Estimates, from a fitted model

For each compound: ML-estimated highest phonon frequency [cm⁻¹]; ML-estimated heat of formation [eV per atom]
fluorine: 1108 -0.22
Na0.4Ag0.6CoO2.058: 632 -1.17
monoclinic AgTeO$_4$ (#14): 748 -0.73
sodium hexachlorohafnate: 329 -2.16
Pr2O2(SiN2): 972 -2.59
Zn3PO5F: 1152 -2.26
Pb$_2$FeSeO$_6$: 832 -1.24
Ba3Gd4Er2O12: 617 -3.60
CuMnF$_4$: 533 -2.41
RbGaI$_4$: 215 -1.01
SrSn(SiO$_3$)$_3$: 1099 -2.97
Al(TaS$_3$)$_3$: 524 -1.06
Ni$_2$Tc$_2$O$_7$: 741 -1.45
orthorhombic Sm$_7$Ni$_8$Ge$_{10}$ (#65): 253 -0.78
HoHSeO$_5$: 1770 -1.97
Sm2ZnAg2S5: 317 -1.39
LaAl$_6$: 365 -0.30
ordered HfS$_{1.5}$Se$_{0.5}$: 321 -1.71
AlRh$_2$Br$_9$: 399 -0.83
SmFeS3: 358 -1.48
Zn$_4$Cr$_2$CdHg$_2$Se$_{10}$: 295 -0.62
In0.2Sn0.4Be0.01Pb0.4Te0.99: 65.7 -0.34
SiMnS3: 607 -0.95
Mn$_{0.5}$Fe$_{0.5}$SiO$_3$: 1050 -2.61